These calculated values have been blurred a little, so none is exact.

For sample 1 of the contact of amorphous Ti0.50Si0.50 on silicon with Si replaced by Sn at plane 2, site 1 (4 Si neighbours), we find the approximate HSE06+SOC segregation energy ΔE_seg vs. bulk to be about -0.1 eV.
Within approximate r2SCAN (VASP, relaxed), the segregation energy ΔE_seg vs. bulk for substitutional Se on Si site 10 (7 Ti and 2 Si neighbors) in the film of the amorphous Ti0.50Si0.50/Si contact (sample 21) comes to about -1.32 eV.
For the segregation energy ΔE_seg vs. bulk of sample 4 of Si0.5Ge0.5 contacted by amorphous Ti0.33(Si,Ge)0.67 with the Si atom at site 1 of plane 2 (adjacent to 1 Ge and 3 Si) replaced by In, approximate HSE06+SOC yields -1.10 eV.
At the approximate HSE06+SOC level, the segregation energy ΔE_seg vs. bulk for P for Si in the film (site 3, with 3 Ti, 1 Ge and 2 Si as neighbours) at a contact of amorphous Ti0.50(Si,Ge)0.50 on Si0.5Ge0.5, sample 17 is -1.1 eV.
What does approximate HSE06+SOC give for the segregation energy ΔE_seg vs. bulk of the Al-on-Ge defect in atomic layer 5 (site 3, next to 1 Ge and 3 Si atoms) of the Si0.5Ge0.5/amorphous Ti0.33(Si,Ge)0.67 junction, sample 4? -0.38 eV.
For a system consisting of As for Ge in plane 3 (site 3, with 1 Ge and 3 Si as neighbours) at a contact of amorphous Ti0.50(Si,Ge)0.50 on Si0.5Ge0.5, sample 11, the approximate r2SCAN (VASP, relaxed, k points: 4) segregation energy ΔE_seg vs. bulk is -0.62 eV.
[approximate HSE06+SOC] The segregation energy ΔE_seg vs. bulk for boron replacing silicon at site 4 (surrounded by 1 Ti and 4 Si) in atomic plane 2 of sample 15 of an amorphous Ti0.50Si0.50 contact on silicon is about -0.61 eV.
